A fitted model's guesses for materials that may not exist.

| compound | symmetry | system | theory | remark | result |
|---|---|---|---|---|---|
| LaSc₀.₇₅Y₀.₂₅O₃/BaSnO₃, coherently strained to (001)-oriented SrZr₀.₅Sn₀.₅O₃ | - | - | an ML model of a dielectric-dependent hybrid with spin–orbit coupling | this method failed a lab check | valence band lineup (first layer measured from the second layer) 0.5 eV |
| monolayer InSe on Os(0001) | - | - | ML-r²SCAN+rVV10 with HSE06 band edges | this method failed a lab check | n-type Schottky barrier 0.7 eV |
| Sn₁₄Ni₄InBa(0001) slab | P-6m2 | - | ML-RPBE | - | RPBE ΔE_ads(*N) 1.1 eV |
| TiW(100) [bcc (100)] on Li₂ZrF₆(10-11), fit 4 | - | - | ML-r²SCAN+rVV10 with HSE06 band edges | this method failed a lab check | n-type Schottky barrier 1.1 eV |
| BaSr3Ag4P4S16 | P-42m | - | ML-r²SCAN and r²SCAN+rVV10 | - | εs 10 |
| Au₁₀Cu₁₂Mn₃Zr₅ | P4/mmm | - | ML-r2SCAN | - | E_f -0.3 eV/atom |
| ZnAgSiTe₃ | P2₁/c | Te on the Ag site (TeAg) | ML-r²SCAN+rVV10 with HSE06 band edges | further charges may be stable | E(0/+1) - E_VBM 0.8 eV |
| AlAs(110) deposited on HoN(100) | - | - | ML-r²SCAN+rVV10 with HSE06 band edges | 4f levels left out | valence band lineup (film measured from the substrate) 0.3 eV |
| FeMnHf₄ | P4/mmm | - | ML-r2SCAN | - | plasma energy ħω_p 3.3 eV |
| Cs(110) on Ca₂Al₂O₅(010) | - | - | ML-r²SCAN+rVV10 with HSE06 band edges | this method failed a lab check | n-type Schottky barrier 1.0 eV |
| AgPtIrS4 | Imma | - | ML-r2SCAN | - | hole effective mass 1.3 m₀ |
| ScAg4Zn | P-3 | (11-20) surface | ML-RPBE | - | RPBE ΔE_ads(*N) -0.7 eV |
| Ni₂V₆CaO₁₈ | P4/mbm | - | ML-r²SCAN+U | - | E_f -2.3 eV/atom |
| Ba₂Si₅N₈(110) slab | Pmn2₁ | from the bulk band edges | ML-HSE06 | - | ionization energy 4.2 eV |
| SrPt2Ge2 | I4/mmm | - | ML-r2SCAN | - | estimated energy band gap 0.0 eV |
| HfW2 on β-Ga2O3(001) | - | - | ML-r2SCAN | - | specific interface energy γi -1.8 J/m^2 |
| Tc₄Zr₂HfO₂₀ | Fm-3m | - | ML-HSE06 | - | εs 11 |
| TiCu₂Al on a ZnSe(001) substrate | - | - | ML-r²SCAN with HSE06 band edges | this method failed a lab check | n-type Schottky barrier 0.9 eV |
| Cu₁₆O₇N | I-43m | - | ML-r2SCAN | - | estimated energy band gap 0.0 eV |
| TeO₃(01-12) deposited on CaCd₂P₂(0001) | - | - | ML-r²SCAN+rVV10 with HSE06 band edges | - | valence band lineup (film measured from the substrate) -2.6 eV |
| BiSnCs | C222₁ | - | ML-r²SCAN+rVV10 | - | hole effective mass 0.9 m₀ |
| Mn2In2O7 | Fd-3m | (211) surface | ML-r2SCAN | - | ionization energy 5.9 eV |
| Re(0001)/ZrN(110) interface | - | - | ML-r²SCAN+rVV10 | this method failed a lab check | ideal work of separation 3.9 J/m^2 |
| Y3ThGe3 | R3c | - | ML-r²SCAN+rVV10 | - | bulk elastic modulus 77 GPa |